Estimated by a model fitted to DFT

I4/mmm Ba2ZnN2(001) on Fm-3m CaO(100) was studied in ML-predicted r2SCAN+rVV10, where its interface separation energy equals 0.65 J/m2.
Within ML-predicted r2SCAN+rVV10, Pm-3m FeNi3(111) on Fm-3m Pt(111) is found to have an interface separation energy of 4.47 J/m2.
the Nb2Se3(10-1)/OsSi(100) interface was studied in ML-predicted r2SCAN+rVV10 (remark: this method failed a lab check: work of separation), where its interface separation energy equals 1.58 J/m2.
Within ML-predicted r2SCAN+rVV10, the AlB2-type YSi2(10-11)/MoN(10-11) interface is found to have an interface separation energy of 2.84 J/m2.